Estimates for ideal, clean interfaces

formula & functional & remark & result \\
\hline
cubic Si(110)/antiperovskite Na$_{3}$OCl(110) & ML-r²SCAN+rVV10 & - & interface separation energy 1.24 J/m^2 \\
CuAu(101) deposited on LaInO$_{3}$(010) & ML-r²SCAN+rVV10 & this method failed a lab check: a work of adhesion's change between two substrates & work of interfacial separation per unit area 1.67 J/m^2 \\
tetragonal NbAs(001)/cubic FeCo(110) & ML-r²SCAN+rVV10 & - & interface separation energy 4.63 J/m^2 \\
F-43m ZnS(111)A on Fm-3m Li2Se(111) & ML-r²SCAN+rVV10 & - & interface separation energy 0.56 J/m^2 \\